Machine-learning estimates, not calculations

According to ML-predicted HSE06 hybrid DFT, a Ca–N defect pair (Ca$_{Hf}$–N$_{i}$) in m-hafnium oxide has an E$_b$ for neutral defects (energy cost of separating the pair) of 3.77 eV.